Machine-learning estimates, not calculations

Formula, System, Method, Migration barrier [eV]
fluorite-type CaF2, "interstitial vanadium diffusion, neutral", surrogate r²SCAN, 1.32
bcc W, B_W with a neighbouring V_W, ML-estimated r2SCAN, 1.79